formula; space group; system; theory; remark; result
ScNi2Ga on ZnS(110); -; -; ML-r2SCAN with HSE06 band edges; this method failed a lab check; n-SBH 1.01 eV
Rb2BeSnTe4; C2/c; neutral Sn monovacancy, Sn-rich chemical potentials; ML-r2SCAN meta-GGA; -; formation enthalpy 2.09 eV
In0.5Al0.5P/Si0.75Ge0.25 on GaAs(001); -; -; ML-HSE06 + SOC; this method failed a lab check; hole barrier from the first layer into the second layer -0.76 eV
Ir; Fm-3m; dilute S solute; ML-r2SCAN meta-GGA; -; solution energy relative to the elemental solute 2.83 eV
BiP3S9; P21/c; -; ML-r2SCAN meta-GGA; without LO-TO splitting; ω_max(Γ) 653 cm-1
Y20Si12C; P2/m; -; ML-r2SCAN meta-GGA; -; estimated bandgap energy 0.00 eV
Y2O2Te; I4/mmm; -; ML-r2SCAN meta-GGA; -; m_h 0.45 m0
AlGa2Sb; I4/mmm; -; ML-r2SCAN meta-GGA; -; free-carrier plasma frequency 8.37 eV
SrLaAgSe2S; Cmcm; Ti incorporated on the La sublattice; ML-HSE06 hybrid DFT; further charges may be stable; E(0/-1) - E_VBM 1.77 eV
Sc3P2Se; Immm; -; ML-r2SCAN meta-GGA; -; formation enthalpy -1.83 eV per atom
Nb(110) on RhSi(001) (FeSi structure); -; -; ML-r2SCAN+rVV10; this method failed a lab check; W_sep 4.11 J/m^2
FrCl4; P21/c; -; ML-r2SCAN+rVV10; -; m_h 6.5 m0
amorphous silicon titanium oxynitride (Si0.88Ti0.12O1.505N0.33); -; -; ML-r2SCAN with HSE06's shift; "a learned potential made the glass; this method failed a lab check"; estimated E_g (Tauc) 4.05 eV
SiAsTe3; R-3; Ge incorporated on the As sublattice; ML-HSE06 hybrid DFT; further charges may be stable; E(0/-1) - E_VBM 0.15 eV
Zn2GeMnO6; C2/m; -; ML-r2SCAN+U; -; estimated bandgap energy 2.13 eV
Cd0.5Mg0.5S0.5Se0.5/In0.875Ga0.125As0.3125P0.6875 on CdS(001); -; -; ML-HSE06 + SOC; this method failed a lab check; hole barrier from the first layer into the second layer -1.22 eV
BaCa6Co(SeO3)8; I-4; -; ML-r2SCAN+U; -; bulk modulus B_0 50.1 GPa
Ca2Mg7NiSe9; R3m; (11-20) surface plane; ML-BEEF-vdW, on RPBE's structures; -; CO adsorption energy (BEEF-vdW) -1.45 eV
InxGa1−xAs (x = 0.75)/AlAs1−xSbx (x = 0.625) heterojunction, (001) orientation, at the in-plane lattice constant of GaSb; -; -; ML-HSE06 + SOC; this method failed a lab check; electron barrier from the first layer into the second layer 1.13 eV
ruthenium aluminide (110)–1L hafnium diselenide interface; -; -; ML-r2SCAN+rVV10; -; unrelaxed separation energy per unit area 1.21 J/m^2
griceite (LiF); -; -; ML-r2SCAN meta-GGA; -; shear modulus μ 48.9 GPa
K4BaGe3O9; Ama2; -; ML-r2SCAN meta-GGA; -; low-frequency dielectric constant 9.5
Ba4Pt3Au; Pmm2; -; ML-r2SCAN meta-GGA; -; electrical resistivity at 300 K 27.5 uOhm cm
film of CuAu (101) on niobium pentoxide (111); -; -; ML-r2SCAN+rVV10; this method failed a lab check; W_sep 0.73 J/m^2